These calculated values have been blurred a little, so none is exact

approximate r2SCAN predicts that Au migration by the interstitial mechanism in SnO2 in P42/mnm (rutile, charge +3) has a migration enthalpy (along [0 0 1]) of 1.4 eV.

approximate HSE06 gives interstitial Ga, q = +3 in InP in F-43m (zinc-blende) a migration barrier (in all three dimensions) of 1.62 eV.

approximate HSE06 predicts that C migration by the interstitial mechanism in Si2N2O in Cmc21 (orthorhombic, charge -2) has a diffusion barrier (along [0 0 1]) of 2.42 eV.

approximate HSE06 gives the +2 state of diffusing Mn interstitials in monoclinic ZrO2 (unpaired electrons: 3) (remark: If the spin changes on the way, to 5 unpaired electrons, the barrier in r2SCAN could be as low as 2.84 eV; If the spin changes on the way, to 5 unpaired electrons, the barrier in HSE06 could be as low as 2.46 eV) a migration barrier (along [1 0 1]) of 3.22 eV.